# Surrogate-model predictions for known or invented materials (not simulated directly)

| compound | functional | shortest distance across [Å] |
|---|---|---|
| Cmcm LaRh(010) on P-3m1 Sb2Te(0001) | ML-r2SCAN+rVV10 | 2.59 |
| Ba3TiS5(001) on top of BaCu4S3(010) | ML-r2SCAN+rVV10 | 2.56 |
| Sr3SnO(100) on top of TeO2(100) | ML-r2SCAN+rVV10 | 2.27 |
| YbPd(111) on top of WB2(0001) | ML-r2SCAN+rVV10 | 2.55 |
| Fm-3m TaN(100) on I41/a BaMoO4(101) | ML-r2SCAN+rVV10 | 2.06 |
| TaRu(101) on top of CaNb2O6(100) | ML-r2SCAN+rVV10 | 1.99 |
| Fd-3m C(100) on C2/c SrGeO3(10-1) | ML-r2SCAN+rVV10 | 1.37 |
| P4/nmm LaOF(100) on P-3m1 CaMg2N2(10-11), fit 3 | ML-r2SCAN+rVV10 | 1.99 |
| Fm-3m HoTe(100) on Immm RbO(011) | ML-r2SCAN+rVV10 | 3.62 |
| Pnma NiSi(001) on R-3m Bi2Te2Se(0001), fit 2 | ML-r2SCAN+rVV10 | 2.61 |
| R-3 MgPdF6(01-12) on Fm-3m Pt(111) | ML-r2SCAN+rVV10 | 2.12 |
| MgSiN2(010) on top of MgF2(101) | ML-r2SCAN+rVV10 | 1.74 |